ML estimates for possibly hypothetical materials (not first-principles results).

compound, symmetry, functional, mean field temperature [K]
B4CoNiW4, "Pmmm, #47", ML-r2SCAN meta-GGA, 69